Values estimated by a neural network for known or invented materials (not calculations).

With ML-r2SCAN, we obtain for Hf6MnP2 in #189 a plasma frequency of 2.42 eV.